Surrogate-model predictions

compound & method & remark & work of separation [J/m²] \\
\hline
I4/mcm Ta2Si(101) on I-42d SiO2(110) & ML-predicted r2SCAN+rVV10 & this method failed a lab check: work of separation & 2.32 \\
hexagonal NbSi$_2$(0001)/cubic InAs(111)A & ML-predicted r2SCAN+rVV10 & this method failed a lab check: work of separation & 1.69 \\
hexagonal Ho(0001)/cubic RhSi(110) & ML-predicted r2SCAN+rVV10 & - & 3.59 \\
hexagonal AlB$_2$(0001)/hexagonal ScB$_2$(0001) & ML-predicted r2SCAN+rVV10 & - & 4.58 \\